Estimates, from a fitted model

compound | ML-estimated band-gap energy [electronvolts]
RbNa5(AsS4)2 is 2.9
Zr2TiNi4Sb4 is 0.51
Ba2Sr(BO3)2 is 5.7
Cu2Si0.24Sn0.76S3 is 1.3
Sn0.46Te0.9Pb0.1Se0.54 is 0.74
Li2SrSnO4 is 4.5
Sr0.98Eu0.02Al12O19 is 7.5
CsSbP2S6 is 2.9